compound & space group & method & largest sphere-integrated spin magnetisation [μB] \\
\hline
V2Cu3AgAu & P-1 & ML-r2SCAN & 1.60 \\